Estimates for ideal, clean interfaces

ML-estimated r2SCAN+rVV10 gives ZnTiO₃(101̄4) with a Ba(110) overlayer (remark: this method failed a lab check: a work of adhesion's change between two substrates) a work of separation W_sep of 1.55 J/m². ML-estimated r2SCAN+rVV10 predicts that Ag(111) on TaC(110) (rock salt structure) (remark: this method has passed no lab check, and failed one on pairs that react) has a work of separation W_sep of 2.76 J/m². ML-estimated r2SCAN+rVV10 gives rhombohedral RbSmS₂(101̄4) with a rhombohedral Ba₂PCl(011̄2) overlayer a work of separation W_sep of 0.61 J/m². ML-estimated r2SCAN+rVV10 predicts that rhombohedral SnSb₂Te₄(0001) with a tetragonal TiH₂(101) overlayer (remark: this method failed a lab check: work of separation) has a work of separation W_sep of 0.64 J/m². ML-estimated r2SCAN+rVV10 predicts that Mg(0001) on SiO2(100) (rutile structure) (remark: this method failed a lab check: a work of adhesion's change between two substrates) has a work of separation W_sep of 0.47 J/m². ML-estimated r2SCAN+rVV10 predicts that rhombohedral RbHoO₂(0001) with a cubic ZrO₂(111) overlayer has a work of separation W_sep of 0.27 J/m². ML-estimated r2SCAN+rVV10 predicts that P63/m Si3N4(10-10) on Pnma CaSnO3(001) has a work of separation W_sep of 2.12 J/m². ML-estimated r2SCAN+rVV10 predicts that Pnnm Zr2Se(010) on Pm-3m CsPbF3(100) (remark: this method failed a lab check: work of separation) has a work of separation W_sep of 1.1 J/m². ML-estimated r2SCAN+rVV10 gives orthorhombic CsO(011) with an orthorhombic Zr₃AlN(010) overlayer (remark: this method failed a lab check: work of separation) a work of separation W_sep of 0.32 J/m². ML-estimated r2SCAN+rVV10 predicts that trigonal ZrS₂(0001) with a rhombohedral Y₆WO₁₂(112̄0) overlayer has a work of separation W_sep of 0.48 J/m². ML-estimated r2SCAN+rVV10 gives P6/mmm TaB2(0001) on R-3m Cs2O(10-14) (remark: this method failed a lab check: work of separation) a work of separation W_sep of 0.77 J/m². ML-estimated r2SCAN+rVV10 predicts that rhombohedral Ba₂BiSbO₆(112̄0) with a C49 ZrSi₂(010) overlayer (remark: this method failed a lab check: work of separation) has a work of separation W_sep of 2.89 J/m². ML-estimated r2SCAN+rVV10 predicts that rhombohedral Sb₂Te₃(0001) with a cubic SrF₂(111) overlayer has a work of separation W_sep of 0.28 J/m². ML-estimated r2SCAN+rVV10 predicts that orthorhombic InOF(101) with a tetragonal PbClF(001) overlayer has a work of separation W_sep of 0.45 J/m². ML-estimated r2SCAN+rVV10 predicts that ferroelectric orthorhombic HfO₂(210) with a columbite CaNb₂O₆(100) overlayer has a work of separation W_sep of 1.79 J/m². ML-estimated r2SCAN+rVV10 gives tetragonal Nb₃B₂(110) with a Td-WTe₂(001) overlayer a work of separation W_sep of 1.75 J/m². ML-estimated r2SCAN+rVV10 predicts that cubic LiBr(100) with a tetragonal CuAl₂(101) overlayer (remark: this method failed a lab check: work of separation) has a work of separation W_sep of 0.26 J/m². ML-estimated r2SCAN+rVV10 gives P-4m2 Si3Ge(110) [diamond structure (100)] on Fm-3m TmN(100) a work of separation W_sep of 1.92 J/m². ML-estimated r2SCAN+rVV10 gives WO₃(010) with an AgMg(110) overlayer (remark: this method failed a lab check: a work of adhesion's change between two substrates) a work of separation W_sep of 1.28 J/m². ML-estimated r2SCAN+rVV10 gives orthorhombic Ta₅B₆(010) with a δ-Ni₂Si(100) overlayer a work of separation W_sep of 5.07 J/m². ML-estimated r2SCAN+rVV10 gives bcc Na(110) with a tetragonal HfSiS(001) overlayer a work of separation W_sep of 0.75 J/m². ML-estimated r2SCAN+rVV10 gives bcc W(110) with a monoclinic Nb₂Se(100) overlayer a work of separation W_sep of 3.23 J/m². ML-estimated r2SCAN+rVV10 predicts that anti-Ruddlesden–Popper Ca₄Bi₂O(001) with a L12 ScRh₃(100) overlayer (remark: this method failed a lab check: work of separation) has a work of separation W_sep of 1.81 J/m². ML-estimated r2SCAN+rVV10 gives fcc Ag(110) with a monoclinic Pt₅Se₄(001) overlayer a work of separation W_sep of 1.46 J/m².